BaAg2GeS3Se (P1); ML-r2SCAN+rVV10 (remark: without LO-TO splitting); highest zone-center phonon 388 cm-1
Mg(VO)2(AsO4)2 (P21/c); ML-r2SCAN+U (remark: without LO-TO splitting); highest zone-center phonon 1008 cm-1